Values estimated by a neural network (not first-principles results):

monoclinic Ti13S14 (space group Pm)
functional: ML-DFT (r2SCAN)
room-temperature resistivity: 133 uOhm cm

Sb3Sr deposited on a-SiO2
functional: ML-DFT (r2SCAN)
remark: a learned potential made the glass
ideal work of separation with unrelaxed surfaces: 0.8 J/m^2

monoclinic Ba5P8 (space group C2/m), Ba vacancy diffusion, ion charge: 2, path: the easiest
functional: ML-HSE06 on a learned potential's paths
migration energy barrier: 1.3 eV

amorphous Al36Na31Si22N11 oxide
functional: ML-r2SCAN+rVV10
remark: a learned potential made the glass
Young's modulus (Y): 70 GPa

PdBi2/1L-PdS2 junction
functional: ML-r2SCAN+rVV10
work of separation without relaxation: 0.4 J/m^2

triclinic La4Y2CuWAu2 (space group P-1)
functional: ML-DFT (r2SCAN)
ħω_p: 2.1 eV

interface of In0.6875Al0.0625Ga0.25As with Al0.5Ga0.5As0.3125Sb0.6875 on a (001) In0.5Al0.5As substrate
functional: ML-HSE06+SOC
remark: this method failed a lab check
valence band offset of the first layer with respect to the second layer: -0.4 eV

interface of In0.3125Al0.6875As0.3125Sb0.6875 with Mg0.875Hg0.125Se on a (110) InAs substrate
functional: ML-HSE06+SOC
remark: this method failed a lab check
conduction band offset of the second layer with respect to the first layer: -0.6 eV